## PdCaBaO3 [C2/m], single Ca ↔ Ba site swap, charge: 0
ML-r²SCAN results
swap energy ΔE_swap for two nearby atoms: 0.3 eV

## C15H12N4O [P-1], single N ↔ C site swap, charge: 0
ML-r²SCAN results
swap energy ΔE_swap for two nearby atoms: 0.4 eV

## tungsten dioxide [C2/c], single O ↔ W site swap, charge: 0
ML-r²SCAN+rVV10 results
swap energy ΔE_swap for two nearby atoms: 10.6 eV

## MnSi [P213], Mn and Si on each other's sites, charge: 0
ML-r²SCAN results
swap energy ΔE_swap for two nearby atoms: 2.7 eV

## Sr3Ge2B6O16 [P-1], single B ↔ Ge site swap, charge: 0
ML-r²SCAN results
swap energy ΔE_swap for two nearby atoms: 1.0 eV

## FNi2 [I4/mmm], single Ni ↔ F site swap, charge: 0
ML-r²SCAN results
swap energy ΔE_swap for two nearby atoms: 1.7 eV

## Tc3C [P-6m2], single C ↔ Tc site swap, charge: 0
ML-r²SCAN results
swap energy ΔE_swap for two nearby atoms: 7.9 eV

## indium tantalate [Pbcn], single In ↔ Ta site swap, charge: 0
ML-r²SCAN results
swap energy ΔE_swap for two nearby atoms: 1.4 eV

## AlInCdO4 [Imma], single In ↔ Al site swap, charge: 0
ML-r²SCAN results
swap energy ΔE_swap for two nearby atoms: -0.2 eV

## Ga2Tl [Fm-3m], single Ga ↔ Tl site swap, charge: 0
ML-r²SCAN results
swap energy ΔE_swap for two nearby atoms: 0.4 eV

## Ni8PdS8 [Fm-3m], Ni and Pd on each other's sites, charge: 0
ML-r²SCAN results
swap energy ΔE_swap for two nearby atoms: 0.4 eV

## MgMn2GaPb [Amm2], Pb and Mn on each other's sites, charge: 0
ML-r²SCAN results
swap energy ΔE_swap for two nearby atoms: 0.8 eV

## VMn3Na12Te24 [P21/c], single Na ↔ V site swap, charge: 0
ML-r²SCAN+U results
swap energy ΔE_swap for two nearby atoms: 1.0 eV

## PaNaP2 [R-3m], single Pa ↔ P site swap, charge: 0
ML-r²SCAN results
swap energy ΔE_swap for two nearby atoms: 5.4 eV

## TaCrO4 [Cmcm], Ta and Cr on each other's sites, charge: 0
ML-r²SCAN+U results
swap energy ΔE_swap for two nearby atoms: 0.6 eV

## Al7InN8 [Pna21], single Al ↔ In site swap, charge: 0
ML-r²SCAN results
swap energy ΔE_swap for two nearby atoms: -0.3 eV